Estimates for ideal, clean interfaces

SrMg(100) (Pm-3m) on YGe(001) (Cmcm) | surrogate r²SCAN+rVV10 | work of interfacial separation 1.56 J m-2
Re(0001)–rock salt-type NaF(110) interface | surrogate r²SCAN+rVV10 (remark: this method failed a lab check: a work of adhesion's change between two substrates) | work of separation (WoS) 0.54 J m-2